| Compound | Space group | Case | Method | Remark | Result |
|---|---|---|---|---|---|
| TaIr₂ | No. 194 | - | ML-r²SCAN | - | ħω_p 3.06 eV |
| Pbcn Mo2C(010) on Imma Ca3GeO(110) | - | - | ML-r²SCAN+rVV10 with HSE06 band edges | this method failed a lab check | φBn 0.67 eV |
| Ba₃SnO₅ | No. 15 | - | ML-r²SCAN | - | predicted VBM–CBM gap 3.18 eV |
| Ba₂ZnO₃ | No. 15 | point defect Oᵢ | ML-r²SCAN with HSE06 band edges | further charges may be stable | acceptor ionization energy (0/1-) 2.06 eV |
| Si₁₋ₓGeₓ (x = 0.25)/Si₁₋ₓGeₓ (x = 0.34375) heterojunction, strained to Si₀.₅Ge₀.₅ (001) | - | - | ML-HSE06+SOC | this method failed a lab check | band offset CBM(Si₀.₆₅₆₂₅Ge₀.₃₄₃₇₅) − CBM(Si₀.₇₅Ge₀.₂₅) 0.09 eV |
| Pm-3m Ca3BiN(100) on I4/mmm Bi2O2Se(112), fit 3 | - | - | ML-r²SCAN+rVV10 with HSE06 band edges | - | band offset VBM(Ca₃BiN) − VBM(Bi₂O₂Se) 1.83 eV |
| body-centered cubic Mo (100) deposited on cubic InSb (100) | - | - | ML-r²SCAN+rVV10 with HSE06 band edges | this method failed a lab check | φBn -0.06 eV |
| Mg₂SnNb₂O₈ | No. 15 | - | ML-r²SCAN | without LO-TO splitting | top zone-centre optical mode 839 cm⁻¹ |
| Nd2SnS5 | Pbam | interstitial Sn | ML-HSE | further charges may be stable; 4f levels left out | ε(1+/0) − Ev 0.59 eV |
| ReO3-type ScF₃ (110) on top of tetragonal CuInS₂ (101) | - | - | ML-r²SCAN+rVV10 with HSE06 band edges | - | band offset VBM(ScF₃) − VBM(CuInS₂) -5.61 eV |
| ordered Ba₃.₅Ca₁.₅Cr₃Ni₂O₁₃ | No. 139 | - | ML-r²SCAN+U | - | modulus of elasticity in shear 80 GPa |
| RuO₂ (110)/monolayer WSe₂ junction | - | - | ML-r²SCAN+rVV10 | - | Wad (unrelaxed) 0.42 J m-2 |
| Ag₂BeGeTeSe₃ | No. 8 | neutral point defect V_Ag, under silver-rich conditions | ML-r²SCAN+rVV10 | - | E_f 0.15 eV |
| Na₂TiMnPt₈ | No. 123 | - | ML-r²SCAN | - | room-temperature resistivity 19.4 micro-ohm cm |
| Li₄RhF₇ | No. 216 | - | ML-r²SCAN+U | - | predicted VBM–CBM gap 2.70 eV |
| PbF₂ (111) (fluorite structure) covered by Sn (100) | - | - | ML-r²SCAN+rVV10 | this method failed a lab check | reversible work per unit area to separate the interface into two free surfaces 0.38 J m-2 |
| Fm-3m NdTe(100) on I4/mmm Ba2HfS4(001) | - | - | ML-r²SCAN+rVV10 with HSE06 band edges | this method failed a lab check; 4f levels left out | φBn -0.69 eV |
| La2Th4O11 | Cm | (11-1) surface, from the bulk band edges | ML-r²SCAN | - | VBM depth below vacuum 5.71 eV |
| Ti₄PuO₁₀ | No. 139 | - | ML-r²SCAN | - | effective mass of holes 3.6 m0 |
| ZnₓCd₁₋ₓSe (x = 0.5625)/InAs₁₋ₓPₓ (x = 0.6875) heterojunction, strained to InP (001) | - | - | ML-HSE06+SOC | this method failed a lab check | band offset VBM(Zn₀.₅₆₂₅Cd₀.₄₃₇₅Se) − VBM(InAs₀.₃₁₂₅P₀.₆₈₇₅) -0.56 eV |
| MgGaF₅ | No. 2 | - | ML-r²SCAN | - | electron effective mass m* 0.57 m0 |
| a-Ti₀.₃₃Te₀.₁₁Se₀.₅₆ | - | - | ML-r²SCAN | a learned potential made the glass | static dielectric constant ε0 24.4 |
| amorphous As50Al42Sc8 oxide | - | - | an ML model of a learned potential | - | ρ_mass 3.37 g/cc |
| Ga₄B₆Se₁₅ | No. 146 | - | ML-r²SCAN | - | low-frequency dielectric constant 8.4 |